Estimates, from a fitted model

For each compound: ML-estimated Debye temperature [K]; ML-estimated thermal conductivity λ [W/mK]
Re0.01Pt0.99 (Fm-3m) 230 57
Ba0.25Sr0.75Pb3 130 14.0
Ta4Se9Br8 160 1.39
CMo 760 130
Au2Mg5O8 460 5.8
CoGeH6 380 3.19
NdMn2.43Fe3.57Ge6 410 3.24
LaH4C6N2O7 310 1.98
Fe0.9Ni0.1 420 54
Co2SiSn2 350 16.5
Si1.9Mg0.1Pd (I4/mcm) 370 12.8
Ca3InP3 350 2.33
V0.95Ta0.05 360 20.5
Cu3K3SnTiZr 200 2.55
Mo12Ni12O5Si 440 5.0
MgRe4 300 23.8
Se3TlV2 (P21/c) 200 1.41
Ba0.89Ir4P11.95Ge0.05 390 7.9
Ce2Mo3Si5 380 4.74
RbSn2.94Si0.06Sb3 160 1.06
Co2LiSe5 270 2.74
Na2Te3 150 0.87
NbYbTa (Im-3m) 170 15.9
MgSe0.03Te0.97 200 5.4